{"formula": "orthorhombic CsGdZnSe3", "sg": "Cmcm", "case": "300 K", "xc": "ML-r²SCAN+rVV10", "isotopically pure lattice thermal conductivity [W/m·K]": 1.51}
{"formula": "orthorhombic Rb2Cd4Te4S3(010) slab", "sg": "Cmc2_1", "case": "from the bulk band edges", "xc": "ML-HSE06 hybrid DFT", "IP [eV]": 4.26}
{"formula": "crystalline AuNbC2 on amorphous HfO2", "xc": "ML-r2SCAN meta-GGA", "remark": "a learned potential made the glass", "work of separation W_sep without relaxation [J/m^2]": 1.34}
{"formula": "ScAlN2(010) [Pmc2_1] [wurtzite (10-10)] deposited on NbFeSb(110) [F-43m]", "xc": "ML-r²SCAN+rVV10 with HSE06 band edges", "valence band offset Ev(ScAlN2) − Ev(NbFeSb) [eV]": -1.82}
{"formula": "tetragonal MgCdZn2O4(102) slab", "sg": "I-42m", "xc": "ML-r2SCAN meta-GGA", "IP [eV]": 5.85}
{"formula": "GdF3", "sg": "Cmcm", "xc": "ML-r2SCAN meta-GGA", "static εr": 10.2}
{"formula": "triclinic NaClTe2·3H2O", "sg": "P-1", "xc": "ML-r²SCAN and r²SCAN+rVV10", "static εr": 7.1}
{"formula": "ZnGa2O4(100) [Fd-3m] with a Bi2Te3(0001) [R-3m] overlayer", "xc": "ML-r²SCAN+rVV10", "remark": "this method failed a lab check", "work of separation per unit area [J/m^2]": 0.51}
{"formula": "a-HfSiO4–ReZr interface", "xc": "ML-r2SCAN meta-GGA", "remark": "a learned potential made the glass; this method failed a lab check", "effective gate work function φm,eff [eV]": 3.91}
{"formula": "BaTi3Sb4", "sg": "Pmmm", "xc": "ML-r²SCAN+rVV10", "bulk modulus B0 [GPa]": 60}
{"formula": "hexagonal SrCo3Ga2", "sg": "P6/mmm", "xc": "ML-r2SCAN meta-GGA", "estimated bandgap [eV]": 0.00}
{"formula": "rhombohedral LiScO2", "sg": "R-3m", "xc": "ML-r2SCAN meta-GGA", "r2SCAN high-frequency relative permittivity": 3.87}
{"formula": "amorphous Al23P25Se23Te29", "xc": "ML-r2SCAN meta-GGA", "remark": "a learned potential made the glass", "dielectric constant κ (static)": 13.7}
{"formula": "cubic MgPo", "sg": "F-43m", "xc": "ML-r²SCAN+rVV10", "remark": "without LO-TO splitting", "highest Γ-point phonon frequency [cm-1]": 227}
{"formula": "orthorhombic Ta2O5(110) slab", "sg": "Pmmn", "xc": "ML-r²SCAN+rVV10", "IP [eV]": 6.79}
{"formula": "La24AgTi7O48", "sg": "Cm", "xc": "ML-HSE06 hybrid DFT", "estimated bandgap [eV]": 1.34}
{"formula": "Al0.125Ga0.875As0.875P0.125/GaSb0.1875As0.8125 heterojunction on Si0.5Ge0.5(001)", "xc": "ML-HSE06 + SOC", "remark": "this method failed a lab check", "valence band offset Ev(Al0.125Ga0.875As0.875P0.125) − Ev(GaAs0.8125Sb0.1875) [eV]": -0.45}
{"formula": "P4/nmm ZrSiS(001) on R-3 ZnTiO3(10-14)", "xc": "ML-r²SCAN+rVV10 with HSE06 band edges", "remark": "this method failed a lab check", "n-SBH [eV]": 0.93}
{"formula": "In0.875Al0.125As0.5P0.5/Ga0.5625Al0.4375As heterojunction on Ge(110)", "xc": "ML-HSE06 + SOC", "remark": "this method failed a lab check", "valence band offset Ev(In0.875Al0.125As0.5P0.5) − Ev(Al0.4375Ga0.5625As) [eV]": 0.26}
{"formula": "ZrGeTe3S", "sg": "Cmc21", "xc": "ML-r²SCAN+rVV10", "enthalpy of formation [eV/atom]": -0.72}
{"formula": "TiO2(110) [P4_2/mnm] with a ZnAl2S4(100) [Fd-3m] overlayer", "xc": "ML-r²SCAN+rVV10", "remark": "this method failed a lab check", "work of separation per unit area [J/m^2]": 0.76}
{"formula": "SrCuAs(0001) [P6_3/mmc] with a Na(100) [Im-3m] overlayer", "xc": "ML-r²SCAN+rVV10", "remark": "this method failed a lab check", "work of separation per unit area [J/m^2]": 0.78}
{"formula": "hexagonal ZrP(10-11) slab", "sg": "P6_3/mmc", "xc": "ML-DFT (PBEsol)", "work function [eV]": 3.51}
{"formula": "Zr2Co", "sg": "I4/mcm", "case": "(332) surface", "xc": "ML-r2SCAN meta-GGA", "work function [eV]": 3.84}
{"formula": "hexagonal Zn2SrAu3(21-30) slab", "sg": "P6/mmm", "xc": "ML-r²SCAN+rVV10", "surface energy per unit area [J/m^2]": 1.06}
{"formula": "YZrCdInPd12", "sg": "P6/mmm", "xc": "ML-r2SCAN meta-GGA", "plasma frequency [eV]": 3.65}
{"formula": "hexagonal CaAuSb", "sg": "P6_3/mmc", "xc": "ML-r²SCAN+rVV10", "elastic shear modulus [GPa]": 27.4}
{"formula": "monoclinic Sc2Se", "sg": "C2/m", "xc": "ML-HSE06 hybrid DFT", "estimated bandgap [eV]": 0.00}
{"formula": "a-TaO2.14N0.24 gate dielectric on single-layer MoS2", "xc": "ML-r²SCAN with hybrid band edges", "remark": "a learned potential made the glass; this method failed a lab check", "conduction band offset (Ta1O2.14N0.24 relative to MoS2) [eV]": 0.96}
{"formula": "Re", "sg": "P63/mmc", "case": "dilute Ca solute", "xc": "ML-r2SCAN meta-GGA", "solution energy relative to the elemental solute [eV]": 3.82}
{"formula": "tetragonal LiFe(HPO3)2", "sg": "I-42d", "xc": "ML-HSE06 hybrid DFT", "optical permittivity ε_opt": 2.80}
{"formula": "YSi(001) [Cmcm] with a HfSi2(021) [Cmcm] overlayer", "xc": "ML-r²SCAN+rVV10", "remark": "this method failed a lab check", "work of separation per unit area [J/m^2]": 2.05}